Surrogate-model predictions

ML-predicted DFT-r2SCAN run on rutile GeO₂, Al hopping between interstitial positions, +1 charge state finished: migration barrier = 1.67 eV